## amorphous Sb30As45Te25
ML-r²SCAN with HSE06's shift results
remark: a learned potential made the glass; this method failed a lab check
predicted optical band gap (Tauc): 0.44 eV

## amorphous antimony-tellurium-selenium (11 at.% Sb, 32 at.% Te and 57 at.% Se)
ML-r²SCAN with HSE06's shift results
remark: a learned potential made the glass; this method failed a lab check
predicted optical band gap (Tauc): 0.81 eV

## amorphous silicon-phosphorus-tellurium-selenium (27 at.% Si, 32 at.% P, 8 at.% Te and 33 at.% Se)
ML-r²SCAN with HSE06's shift results
remark: a learned potential made the glass; this method failed a lab check
predicted optical band gap (Tauc): 1.59 eV

## amorphous B/Ca-doped SiO2 (19 cation % B and 4 cation % Ca)
ML-r²SCAN with HSE06's shift results
remark: a learned potential made the glass; this method failed a lab check
predicted optical band gap (Tauc): 7.75 eV

## amorphous germanium-arsenic-antimony-tellurium (4 at.% Ge, 14 at.% As, 8 at.% Sb and 74 at.% Te)
ML-r²SCAN with HSE06's shift results
remark: a learned potential made the glass; this method failed a lab check
predicted optical band gap (Tauc): 0.57 eV

## a-Ta-Sc-Ti-La-O (cation ratio Ta:Sc:Ti:La = 58:28:8:6)
ML-r²SCAN with HSE06's shift results
remark: a learned potential made the glass; this method failed a lab check
predicted optical band gap (Tauc): 4.62 eV

## a-Ta-Al-Zr-O (cation ratio Ta:Al:Zr = 63:32:5)
ML-r²SCAN with HSE06's shift results
remark: a learned potential made the glass; this method failed a lab check
predicted optical band gap (Tauc): 4.82 eV

## amorphous germanium-silicon-antimony-selenium (11 at.% Ge, 9 at.% Si, 50 at.% Sb and 30 at.% Se)
ML-r²SCAN with HSE06's shift results
remark: a learned potential made the glass; this method failed a lab check
predicted optical band gap (Tauc): 0.43 eV

## amorphous Zr56Si31Hf13 oxide
ML-r²SCAN with HSE06's shift results
remark: a learned potential made the glass; this method failed a lab check
predicted optical band gap (Tauc): 5.38 eV

## amorphous Si45Hf41Ba14 oxide
ML-r²SCAN with HSE06's shift results
remark: a learned potential made the glass; this method failed a lab check
predicted optical band gap (Tauc): 6.03 eV

## amorphous Al91Sc9 oxide
ML-r²SCAN with HSE06's shift results
remark: a learned potential made the glass; this method failed a lab check
predicted optical band gap (Tauc): 5.90 eV

## amorphous Zr34Ta29Li26Si11 oxide
ML-r²SCAN with HSE06's shift results
remark: a learned potential made the glass; this method failed a lab check
predicted optical band gap (Tauc): 5.00 eV